# Approximate values from a learned model for real and hypothetical materials (not calculations)

cubic ZrO2 (110) covered by hexagonal SrAgP (0001)
functional: ML-r2SCAN+rVV10
remark: this method failed a lab check
interfacial work of separation: 0.95 J m⁻²

TlNi8Ga7Se8O48(10-11) slab (P312, No. 149)
functional: ML-r²SCAN
surface energy γ: 0.95 J m⁻²

Ho2Sc2S5 (C2/m, No. 12), neutral scandium vacancy defect (Vac_Sc), Sc-rich growth conditions
functional: ML-r²SCAN
E_form: 1.57 eV

hexagonal BN (0001) with a cubic VH2 (110) overlayer
functional: ML-r2SCAN+rVV10 with HSE06 band edges
remark: this method failed a lab check
Schottky barrier to the conduction band: 1.91 eV

indium(III) arsenate (I41/amd, No. 141), calculated at 300 K
functional: ML-r²SCAN
κ_L (isotopically pure): 7.4 W m-1 K-1

Rb2HfW3O12 (R-3m, No. 166)
functional: ML-r²SCAN
K_0: 125 GPa

hexagonal MgB2 (0001) covered by trigonal SiTe2 (10-10)
functional: ML-r2SCAN+rVV10
remark: this method failed a lab check
interfacial work of separation: 2.01 J m⁻²

bismuth (R-3m, No. 166), dilute limit of Sn doping
functional: ML-r2SCAN+rVV10
solution enthalpy referenced to the pure solute element: 0.24 eV